# Output of a DFT surrogate for known or invented materials (not simulated directly)

Formula, Symmetry, Case, Functional, Result
BiRh3Te5, P2/m, (001) surface, an ML model of the study of adsorption in HSE06+D4 (starting from r²SCAN+rVV10's structures), energy change on oxygen adsorption using the HSE06 hybrid functional with Grimme's D4 dispersion 1.80 eV
Y3Zn2Al7, R-3m, (10-11) surface, ML-r2SCAN, energy of chlorine adsorption with the regularized-restored SCAN (r²SCAN) functional -2.32 eV
Ta5TiV2Ir3C9, Pmm2, (001) surface, ML-r2SCAN, energy of hydrogen adsorption with the regularized-restored SCAN (r²SCAN) functional -0.54 eV
Li2Mn3O7, P21/m, (001) surface, ML-RPBE, RPBE-calculated chlorine adsorption energy ΔE_Cl* 0.63 eV